Estimates for ideal, clean interfaces

| compound | method | remark | work of separation W_sep [J/m^2] |
|---|---|---|---|
| LuPd(100) (Pm3̄m)/Co₂MnGe(111) (Fm3̄m) | ML-estimated r2SCAN+rVV10 | - | 4.18 |
| Co(100) (Fm3̄m)/RbSmS₂(0001) (R3̄m) | ML-estimated r2SCAN+rVV10 | this method failed a lab check: work of separation | 0.29 |
| TaP(001) (I4₁md)/Si₂CN₄(100) (Aea2) | ML-estimated r2SCAN+rVV10 | this method failed a lab check: work of separation | 3.07 |
| Hf(0001)/TiN(001) (rock salt structure) | ML-estimated r2SCAN+rVV10 | this method has passed no lab check, and failed one on pairs that react | 3.16 |
| ZnP₂(001) (P4₃2₁2)/BaS₃(001) (P4̄2₁m) | ML-estimated r2SCAN+rVV10 | - | 0.68 |
| LaN(100) (Fm3̄m)/Sr₃Ti₂O₇(001) (I4/mmm) | ML-estimated r2SCAN+rVV10 | - | 1.82 |
| P42/mnm ZnSb2O6(100) on F-43m BeS(100) | ML-estimated r2SCAN+rVV10 | - | 2.16 |
| MoB₂(101̄1) (R3̄m)/Ag(111) (Fm3̄m) | ML-estimated r2SCAN+rVV10 | - | 2.46 |
| Ti₄O₅(100) (I4/m)/InVO₄(010) (Cmcm) | ML-estimated r2SCAN+rVV10 | this method failed a lab check: work of separation | 2.54 |
| Ta₃S₂(010) (Aem2)/NaMgF₃(001) (Pnma) | ML-estimated r2SCAN+rVV10 | this method failed a lab check: work of separation | 0.35 |
| NdTe(100) (Fm3̄m)/NbN(101̄0) (P6̄m2) | ML-estimated r2SCAN+rVV10 | - | 1.61 |
| Os(0001) on La2SiO5(100) (X1 oxyorthosilicate structure) | ML-estimated r2SCAN+rVV10 | this method failed a lab check: a work of adhesion's change between two substrates | 1 |
| Ir(111) (Fm3̄m)/LaSn₃(111) (Pm3̄m) | ML-estimated r2SCAN+rVV10 | - | 3.33 |
| V₃Sb(100) (Pm3̄n)/GaF₃(101̄4) (R3̄c) | ML-estimated r2SCAN+rVV10 | this method failed a lab check: work of separation | 1.87 |
| Os(0001)/Si-terminated CoSi(111) (FeSi structure) | ML-estimated r2SCAN+rVV10 | this method has passed no lab check, and failed one on pairs that react | 4.23 |
| P4/nmm PrOI(001) on P63mc CdS(10-10) | ML-estimated r2SCAN+rVV10 | - | 0.25 |
| CuS₂(110) (Pa3̄)/Hf₃Al₃C₅(0001) (P6₃/mmc) | ML-estimated r2SCAN+rVV10 | - | 2.76 |
| Cu₂ZnGeSe₄(101) (I4̄2m)/Si(100) (Fd3̄m) | ML-estimated r2SCAN+rVV10 | - | 1.52 |
| LaSe(100) (Fm3̄m)/Ni₃P(100) (I4̄) | ML-estimated r2SCAN+rVV10 | - | 2.34 |
| MgAg(110) (Pm3̄m)/CaCN₂(011̄2) (R3̄m) | ML-estimated r2SCAN+rVV10 | this method failed a lab check: work of separation | 0.67 |
| I4/mcm Ir3Si(110) on Fm-3m Co2MnSi(110) | ML-estimated r2SCAN+rVV10 | - | 4.7 |
| Fd-3m PrPt2(110) on F-43m YPtSb(110) | ML-estimated r2SCAN+rVV10 | this method failed a lab check: work of separation | 2.44 |
| Zr₅Al₃C(101̄0) (P6₃/mcm)/SrHg(100) (Pm3̄m) | ML-estimated r2SCAN+rVV10 | - | 2.21 |
| NdPt₂(111) (Fd3̄m)/Ti₆Ge₅(110) (Ibam) | ML-estimated r2SCAN+rVV10 | - | 3.25 |
| V₂AlC(0001) (P6₃/mmc)/YbPd(111) (Pm3̄m) | ML-estimated r2SCAN+rVV10 | - | 3.39 |
| I4/mmm Gd2BiO2(103) on P63/mcm Sc5Ge3(10-11) | ML-estimated r2SCAN+rVV10 | - | 1.81 |
| Sn(100) (I4₁/amd)/Zr₃AlN(021) (Cmcm) | ML-estimated r2SCAN+rVV10 | - | 2.62 |
| Ta(110)/TaC(110) (rock salt structure) | ML-estimated r2SCAN+rVV10 | this method has passed no lab check, and failed one on pairs that react | 5.34 |
| LaPb₃(110) (Pm3̄m)/CuInTe₂(110) (I4̄2d) | ML-estimated r2SCAN+rVV10 | this method failed a lab check: work of separation | 1 |
| FeB(110) (Pnma)/TiTc(100) (Pm3̄m) | ML-estimated r2SCAN+rVV10 | - | 4.75 |
| BaBr₂(100) (Pnma)/Ca₂V₂O₇(100) (P1̄) | ML-estimated r2SCAN+rVV10 | - | 0.66 |
| ZrGe(010) (Pnma)/Nb₃Au(110) (Pm3̄n) | ML-estimated r2SCAN+rVV10 | - | 4.16 |